Machine-learning estimates for possibly hypothetical materials (not simulated directly).

formula; symmetry; system; functional; remark; (-1/0) level relative to the valence band maximum [eV]
Se4 Te2 W3; P-6m2; Tb dopant on a W site; ML-r2SCAN+rVV10 with HSE06 band edges; "further charges may be stable; 4f levels left out"; 0.20
Ga1 In1 P2; P3m1; P self-interstitial; ML-r2SCAN with HSE06 band edges; further charges may be stable; 0.99
GaAs; P63mc; interstitial As; ML-HSE; further charges may be stable; 0.86
O3 Si1 Sr1; Pnma; Li dopant on a Sr site; ML-r2SCAN with HSE06 band edges; further charges may be stable; 1.33
Ca4LaO(AsO3)3; Cm; N on O's site; ML-r2SCAN with HSE06 band edges; further charges may be stable; 1.43
Cs2 Ge1 S4 Zn1; Pc; antisite Cs on the Zn sublattice; ML-r2SCAN with HSE06 band edges; further charges may be stable; 1.27
N12 O1 P6 Zn4; I-43m; Al dopant on a Zn site; ML-HSE; further charges may be stable; 4.00
Ga1 La1 O6 W1; R3; Mg dopant on a La site; ML-DD-RSH-CAM; further charges may be stable; 1.94
K1 Mg1 O9 P3; P-6c2; Li dopant on a Mg site; ML-HSE; further charges may be stable; 0.73
Mg2ZnSeS2; Cmc21; Pd on Mg's site; ML-HSE; further charges may be stable; 2.10
In1 S3 Sc1; Cmc2_1; Cr dopant on a Sc site; ML-r2SCAN+rVV10 with HSE06 band edges; further charges may be stable; 1.67
Bi2 Ca2 Se5; P-3m1; antisite Ca on the Bi sublattice; ML-HSE; further charges may be stable; 0.00
Gd2HfO5; Pnma; Ta on Hf's site; ML-r2SCAN with HSE06 band edges; further charges may be stable; 5.16
C18H32MgN6O8; C2; vacancy on the O sublattice; ML-r2SCAN+rVV10 with HSE06 band edges; further charges may be stable; 5.84
C3 N6 Y2; R-3c; Cr dopant on an Y site; ML-HSE; further charges may be stable; 3.11
AlP; F-43m; Mg on Al's site; ML-r2SCAN with HSE06 band edges; further charges may be stable; 0.29
Be1 Li2 S4 Sn1; I-4; antisite Be on the Sn sublattice; ML-HSE; further charges may be stable; 1.16
As1 Cd2 Ge2 P3; C2; Li dopant on a Cd site; ML-r2SCAN with HSE06 band edges; further charges may be stable; 0.00
InGeS; R-3m; Ge vacancy; ML-r2SCAN+rVV10 with HSE06 band edges; further charges may be stable; 0.32
Be4 Mo1 S3 Se3; Cm; N dopant on a Be site; ML-HSE; further charges may be stable; 1.08
Cu3 P1 Se4; I-42m; Sb dopant on a Se site; ML-r2SCAN with HSE06 band edges; further charges may be stable; 0.27
Al2 O4 Zn1; Fd-3m; Li dopant on a Zn site; ML-r2SCAN with HSE06 band edges; further charges may be stable; 1.21
RbTmO2; R-3m; Rb vacancy; ML-r2SCAN with HSE06 band edges; "further charges may be stable; 4f levels left out"; 0.86
C12H7Br2N; P2_1; antisite N on the Br sublattice; ML-r2SCAN with HSE06 band edges; further charges may be stable; 2.36